Surrogate-model predictions for real and hypothetical materials.

ML-r2SCAN with HSE06 band edges predicts that a P dopant on a S site in Li3BS3 (Pnma) (remark: further charges may be stable) has a transition level above valence band (+1/0) of 1.3 eV. ML-DD-RSH-CAM predicts that an O vacancy in Sc(HSeO3)(SeO3) (Cc) (remark: further charges may be stable) has a transition level above valence band (+1/0) of 3.6 eV. ML-DD-RSH-CAM predicts that an In dopant on a Cd site in Cu2CdSnSe2S2 (Fmm2) (remark: further charges may be stable) has a transition level above valence band (+1/0) of 1.2 eV. ML-r2SCAN with HSE06 band edges gives Cl on O's site in Sr3CaO4 (Cmmm) (remark: further charges may be stable) a transition level above valence band (+1/0) of 4.8 eV. ML-HSE06 hybrid DFT predicts that an As dopant on a Ge site in Cu2HgGeS4 (Pmn2_1) (remark: further charges may be stable) has a transition level above valence band (+1/0) of 1.0 eV. ML-r2SCAN+rVV10 with HSE06 band edges predicts that a Te-on-Mg antisite defect in KMgCuTe2 (P-1) (remark: further charges may be stable) has a transition level above valence band (+1/0) of 0.3 eV. ML-r2SCAN with HSE06 band edges gives interstitial O in LiPaO3 (R3c) (remark: further charges may be stable) a transition level above valence band (+1/0) of 1.1 eV. ML-r2SCAN with HSE06 band edges gives a F dopant on a S site in BaS (P4_2/m) (remark: further charges may be stable) a transition level above valence band (+1/0) of 2.9 eV.